Output of a DFT surrogate for materials that may not exist (not simulated directly).

| Crystal | Space group | Method | Average electron effective mass [mₑ] |
|---|---|---|---|
| RbC4O3SF9 | R-3m, rhombohedral | ML-r²SCAN+rVV10 | 3.2 |
| V4Zn3AsO4F19 | C2/m, monoclinic | ML-r²SCAN+U+rVV10 | 25.2 |
| C39H31NCa4S | P1 | ML-r²SCAN+rVV10 | 5.4 |
| SrZn3Cd2Br8Cl4 | P-1, triclinic | ML-r²SCAN+rVV10 | 0.39 |
| La2Ti3O9 | P63/m | ML-DFT-r2SCAN | 3.5 |
| Na2La2PtO6 | C2, monoclinic | ML-DFT-r2SCAN | 3.2 |
| C15H14Al2P2O | P2_12_12, orthorhombic | ML-r²SCAN+rVV10 | 3.7 |
| Mn3Al3BiSb2O15 | Cc, monoclinic | ML-r²SCAN+U | 6.2 |
| In3AsS3 | Cm, monoclinic | ML-r²SCAN+rVV10 | 0.157 |
| CrZrSbO6 | P-31c, trigonal | ML-r²SCAN+U | 1.46 |
| ullmannite-type BiIrTe | - | ML-DFT-r2SCAN | 0.61 |
| double perovskite Ca2TiSiO6 | - | ML-DFT-r2SCAN | 1.59 |